Properties predicted by machine learning for materials that may not exist

ML-r2SCAN+rVV10 run on monoclinic dibarium stannate [#11], at 300 kelvin finished: wave-like tunneling share of κ_L in percent = 21.3
ML-r2SCAN run on orthorhombic Pt2CdGeS4 [#31], at 300 kelvin finished: wave-like tunneling share of κ_L in percent = 1.9
ML-r2SCAN run on tetragonal ScGeNbO6 [#102], at 300 kelvin finished: wave-like tunneling share of κ_L in percent = 7.0
ML-r2SCAN run on monoclinic CaVCdAg3O6 [#12], at 300 kelvin finished: wave-like tunneling share of κ_L in percent = 10.1
ML-r2SCAN run on cubic AgFeCr4Se8 [#216], at 300 kelvin finished: wave-like tunneling share of κ_L in percent = 2.5
ML-r2SCAN run on monoclinic RaTaF7 [#11], at 300 kelvin finished: wave-like tunneling share of κ_L in percent = 41.0
ML-r2SCAN run on cubic HgIr2S4 [#227], at 300 kelvin finished: wave-like tunneling share of κ_L in percent = 2.3
ML-r2SCAN run on tetragonal KSr2BiF8 [#139], at 300 kelvin finished: wave-like tunneling share of κ_L in percent = 16.9
ML-r2SCAN+U run on CaLaIrFeO6 [Pc], at 300 K finished: wave-like tunneling share of κ_L in percent = 12.0
ML-r2SCAN+rVV10 run on orthorhombic Ba2AlGaS5 [#36], at 300 kelvin finished: wave-like tunneling share of κ_L in percent = 15.7
ML-r2SCAN run on tetragonal BaCu4PdO(PO4)4 [#90], at 300 kelvin finished: wave-like tunneling share of κ_L in percent = 19.7
ML-r2SCAN run on triclinic K4Rb2Ti18O39 [#2], at 300 kelvin finished: wave-like tunneling share of κ_L in percent = 31.1
ML-r2SCAN run on cubic CdFeCr4Se8 [#216], at 300 kelvin finished: wave-like tunneling share of κ_L in percent = 2.8
ML-r2SCAN run on orthorhombic MgSi2 [#33], at 300 kelvin finished: wave-like tunneling share of κ_L in percent = 3.3
ML-r2SCAN run on monoclinic SrNbF7 [#11], at 300 kelvin finished: wave-like tunneling share of κ_L in percent = 38.4
ML-r2SCAN run on Ba2SrCu2HgO6 [P4/mmm], at 300 K finished: wave-like tunneling share of κ_L in percent = 8.2